Estimated by a model fitted to DFT

With ML-estimated HSE06, we obtain for Al on Sn's site next to Mg on Sn's site in rutile SnO2 (space group P42/mnm) a complex binding energy (Al_{Sn} (q = -1) + Mg_{Sn} (q = -2) → (Al_{Sn}–Mg_{Sn}) (q = -3), positive if bound) of -0.74 eV.
Calculations on Ta on Zn's site next to Y on Zn's site in wurtzite ZnO (space group P63mc) with ML-estimated HSE06 yield a complex binding energy (E_F = E_v + E_g/2, positive if bound) of -1.22 eV.
With ML-HSE06, we obtain for a potassium interstitial next to substitutional tin on the boron site in cubic BN (space group #216) a complex binding energy (Sn_{B} (q = -1) + K_{i} (q = +1) + e⁻ → (Sn_{B}–K_{i}) (q = -1), positive if bound) of 1.52 eV.
Calculations on a beryllium interstitial next to substitutional yttrium on the aluminum site in α-Al2O3 (space group #167) with ML-HSE06 yield a complex binding energy (n-type limit, E_F = E_c, positive if bound) of 0.58 eV.
With ML-estimated r2SCAN, we obtain for molybdenum hopping between interstitial positions in fluorite-type CaF2 (3+ charge state) a migration barrier of 2.52 eV.
Calculations on iron hopping between interstitial positions in bixbyite Sc2O3 (2+ charge state) with ML-estimated r2SCAN yield a migration barrier of 1.39 eV.
With ML-predicted HSE06, we obtain for migration of the Ba_{Ga}–v_{Ga} pair in wurtzite GaN (4- charge state) a migration barrier of 2.72 eV.
Calculations on chlorine hopping between interstitial positions in diamond-cubic Ge (1- charge state) with ML-predicted r2SCAN yield a migration barrier of 1.24 eV.